Estimates, from a fitted model

For each compound: ML-estimated volume per atom [Å³]; ML-estimated formation enthalpy per atom [eV/atom]
Np₄CoH₄N₂Cl₂, 15.1, -1.25
UH₅C₃Br₄O₃, 17.3, -0.96
ThZn, 25, -0.28
UNb₂O₈, 14.5, -2.95
KUF₅, 15.7, -3.79
Cs₄LiAc₂C₂F₃, 29, -1.55
Rb₃PuH₈O₉, 12.6, -1.59
Li₂PaF₇ (#15), 12.0, -3.69
CsLiUS₃, 27, -1.75
Cs2USn3S6 (Fmmm), 30, -1.13
U₂C₁₀H₇NO, 11.4, -0.22
TiH₄UON, 9.4, -1.14
KThAgS₃, 26, -1.60